Machine-learning estimates, not calculations

4H-SiC, N_C–V_C complex, q = +1 by ML-HSE06 => migration enthalpy 4.28 eV
SiGe (space group F-43m), interstitial carbon diffusion, ordered zinc-blende, charge -2 by ML-r2SCAN => long-range migration barrier 0.96 eV
AlAs (space group F-43m), Mo migration by the interstitial mechanism, zinc-blende, charge +4 by ML-predicted HSE06 => migration barrier 1.91 eV
HfSiO4, Mo on interstitial sites in the +3 charge state, zircon-type by ML-estimated r2SCAN => hopping barrier for long-range diffusion 1.07 eV
Al2O3 (space group C2/m), Mn(i) carrying total charge +1, θ-phase by ML-estimated HSE06 => migration barrier 0.36 eV
AlN (space group P63mc), Si(N) diffusing via V(N) in the +2 charge state, wurtzite by ML-HSE06 => kinetic barrier to long-range diffusion 3.78 eV
TiO2 (space group P42/mnm), Pt interstitial carrying total charge 0, rutile by ML-estimated r2SCAN => migration barrier 1.09 eV
Ti (space group P63/mmc), H hopping via vacancies, hcp, on Ti's site, paired with a vacancy of Ti by estimated r2SCAN => kinetic barrier to long-range diffusion 0.86 eV
Pt (space group Fm-3m), germanium hopping via vacancies, fcc, on Pt's site, paired with a vacancy of Pt by ML-predicted r2SCAN => rate-limiting migration barrier 1.11 eV
rhombohedral LaAlO3, Sn_int [0] by ML-estimated HSE06 => energy barrier for diffusion (excluding formation) 0.92 eV
ZrO2 (space group P21/c), Ta migration by the interstitial mechanism, monoclinic, charge 0 by surrogate r2SCAN => long-range migration barrier 2.49 eV
Si2N2O (space group Cmc21), interstitial Cr diffusion, orthorhombic, charge 0 by ML-estimated HSE06 => long-range migration barrier 0.53 eV
ZnSe (space group F-43m), tin hopping via vacancies, zinc-blende, on Zn's site, paired with a vacancy of Zn, charge -2 by surrogate r2SCAN => energy barrier for diffusion (excluding formation) 1.62 eV
ZnS (space group F-43m), Ge migration by the interstitial mechanism, zinc-blende, charge +2 by surrogate HSE06 => energy barrier for diffusion (excluding formation) 0.94 eV
Sc2O3, Pd interstitial [0], bixbyite by ML-r2SCAN => migration barrier 0.73 eV
ZnTe (space group F-43m), Mo in interstitial configuration carrying total charge +3, zinc-blende by estimated HSE06 => migration enthalpy 1.46 eV